Estimates, from a fitted model

# ML-estimated formation enthalpy [eV/atom]; ML-estimated volume per atom [Å³]
Cs3RhC6N6 = -0.26, 22.4
HCaN = -0.86, 12.37
Ag0.27Te0.73 (Pm-3m, cubic) = -0.03, 28.0
GdPd2 = -0.86, 18.41
Zr0.6Cs0.4Se0.9 = -1.51, 26.7
Bi0.7Sb0.3 = -0.01, 34.2
Lu2CoAgS5 = -1.39, 20.8
NiGa3 = -0.31, 15.43